# Surrogate-model predictions (not calculations)

Crystal, Symmetry, Theory, Result
Mo3Ga2, P4/mbm, ML-r²SCAN, r2SCAN plasma frequency 3.71 eV
Ti6Co9Si2Pt4Rh3, Amm2, ML-r²SCAN, bare plasma frequency ωpl 2.22 eV
Zr8CrCu6Ru, Pmm2, ML-r²SCAN, bare plasma frequency ωpl 2.44 eV
Ti3NbS6, R-3, ML-r²SCAN, bare plasma frequency ωpl 2.22 eV
Ti2MgCo2, P4/mbm, "ML-r2SCAN, from the Fermi surface", ⟨ωp⟩ 2.53 eV
Y4AuSc3, P6_3/mmc, ML-r²SCAN, bare plasma frequency ωpl 1.78 eV
CaSi12, I4/mmm, ML-r²SCAN, bare plasma frequency ωpl 3.08 eV
YRh3Ga, Pnma, ML-r²SCAN, bare plasma frequency ωpl 2.63 eV
PtCu4, C2/m, ML-r²SCAN, bare plasma frequency ωpl 6.46 eV
Ti4CrAu3, P4/mmm, ML-r²SCAN, bare plasma frequency ωpl 3.79 eV
Ca7Ni4Ag16SnRh12, R3m, ML-r²SCAN, bare plasma frequency ωpl 2.73 eV
Hf7Sc8BeNiRh7, P4mm, ML-r²SCAN, bare plasma frequency ωpl 3.33 eV